ML estimates for possibly hypothetical materials

Compound & Symmetry & Method & Estimated Eg [eV] \\
\hline
Os3As4S2 & P21/c & ML-r2SCAN meta-GGA & 0.61 \\
BaCa4Ag & P21/m & ML-r2SCAN meta-GGA & 0.00 \\
CsK2RbZn2I8 & P4mm & ML-r2SCAN+rVV10 & 3.24 \\
C13H10BrNO & P-1 & ML-r2SCAN+rVV10 & 2.77 \\
CsFe2Si2 & I4/mmm & ML-r2SCAN meta-GGA & 0.00 \\
Sr6Ca8Tl3Zn6Cu3 & Cmmm & ML-r2SCAN meta-GGA & 0.00 \\
WNi4Pd & F-43m & ML-r2SCAN meta-GGA & 0.00 \\
Cs2NaMoO4 & I-4m2 & ML-r2SCAN meta-GGA & 0.56 \\